Values estimated by a neural network for known or invented materials.

- intermetallic ZnW3 (space group Immm), (010) facet: an ML model of the study of adsorption in HSE06 (starting from r²SCAN's structures) E_ads(H) from HSE06 -1.0 eV
- AgTaO3/SrTiO3 heterostructure on a (001) SrTi0.5Ge0.5O3 substrate: an ML model of a dielectric-dependent hybrid+SOC (remark: this method failed a lab check) valence-band offset (AgTaO3 minus SrTiO3) 0.4 eV
- ordered Cs2In1.75Ga5.25Te (space group P63mc): ML-r²SCAN+rVV10 estimated energy band gap 0.1 eV
- La4Sn4Ge12Pd3Rh9 (space group P21/m): ML-r²SCAN shear modulus G 52 GPa
- V12Al3Ge (vanadium aluminum germanide) (space group Pmmm), (001) facet: ML-r²SCAN specific surface energy 2.3 J m⁻²
- Hf (space group P63/mmc), isolated Ti solute atom: ML-r²SCAN enthalpy of dissolution of the solute from its elemental form 0.2 eV
- BaSr2Pb3S9 (barium strontium lead sulfide) (space group Pmm2): ML-r²SCAN and r²SCAN+rVV10 ε∞ 8
- Ca3O(SeO4)2 (space group P21/m), interstitial Ca, in the growth that favours it most: ML-r²SCAN with HSE06 band edges (remark: further charges may be stable) formation energy ΔEf with the Fermi level at the center of the bandgap 3.0 eV